Approximate values from a learned model:

[ML-r2SCAN with HSE06 band edges] monoclinic gallium orthotantalate (space group C2/m), Va_O center (remark: further charges may be stable): (0/-) level relative to the valence band maximum = 4.64 eV
[ML-r2SCAN] Fe₃Cr electrode on a-HfO₂ (remark: a learned potential made the glass; this method failed a lab check): EWF = 4.09 eV
[ML-r2SCAN+rVV10] amorphous Si₀.₅₇Al₀.₃₁Zr₀.₁₂O₁.₈₄ (remark: a learned potential made the glass): mass per unit volume = 2.78 g/cc
[ML-r2SCAN+rVV10] Ce(111) on SrO(001) (rock salt structure) (remark: this method failed a lab check): interfacial work of separation = 0.96 J m⁻²
[ML-r2SCAN with HSE06 band edges] tetragonal ZnAl₂GeN₄ (space group I-42m), Cr_Zn center (remark: further charges may be stable): (0/-) level relative to the valence band maximum = 4.05 eV
[an ML model of a dielectric-dependent hybrid + spin-orbit coupling] BaTi₀.₇₅Ge₀.₂₅O₃/CaSnO₃ interface, strained to LSAT (001) (remark: this method failed a lab check): CBM of CaSnO₃ relative to BaTi₀.₇₅Ge₀.₂₅O₃ = 0.95 eV
[ML-r2SCAN with HSE06's shift] amorphous Ge₀.₅₅Te₀.₂₈Se₀.₁₇ (remark: a learned potential made the glass; this method failed a lab check): predicted Tauc band gap = 0.42 eV
[ML-r2SCAN+rVV10] monoclinic C₁₅H₁₄FNO₄ (space group Pc): hole mass = 10.9 m_0
[ML-r2SCAN] (01-2) triclinic SbMo₃As₈W₉N₃ surface (space group P1): specific surface energy = 1.31 J m⁻²
[ML-r2SCAN with HSE06 band edges] orthorhombic calcium scandium oxide (space group Cmcm), F_O center, in the growth regime where the defect forms most readily (remark: further charges may be stable): formation energy with the Fermi level at midgap = -1.84 eV
[ML-r2SCAN+rVV10] monoclinic Sc₂TeSeO (space group C2/m): E_f = -2.43 eV per atom
[ML-r2SCAN+rVV10] monoclinic HfSn₁₅S₃₂ (space group Pm), for T = 300 K: κ_L (isotopically pure) = 6.0 W/(m·K)
[ML-r2SCAN+rVV10] CaMg2Bi2 (space group P3m1) (remark: without LO-TO splitting): highest phonon wavenumber at q = 0 (without LO–TO splitting) = 245 cm⁻¹
[ML-r2SCAN+rVV10 with HSE06 band edges] Ni(111) on KBr(110) (rock salt structure): barrier height Φ_Bn = 2.10 eV
[ML-r2SCAN+rVV10] cubic La₃TlN (space group Pm-3m): shear modulus = 46.4 GPa
[an ML model of the study of adsorption in HSE06+D4 (starting from r2SCAN's structures)] (100) cubic thorium monotelluride surface (space group Fm-3m): HSE06-D4 E_ad of H = -0.47 eV